Crystal, Space group, Method, Plasmonic quality −ε1/ε2 at 633 nm
ScPtAl₄, #107, ML-r2SCAN, 0.08
EuZn₂Ge₂, #129, ML-r2SCAN, 0.00
ScTe₂Ag, #139, ML-r2SCAN, 0.02
Sr8Mn, I4/mmm, ML-r2SCAN, 1.18
CrNi4Zn3, P4/mmm, ML-r2SCAN, 0.37
MnInCr₄S₈, #216, ML-r2SCAN, 0.00
NiRhPdSn, #119, ML-r2SCAN, 0.17
Sr₁₂Ca₄NiRu₃Pb₄, #15, ML-r2SCAN, 0.05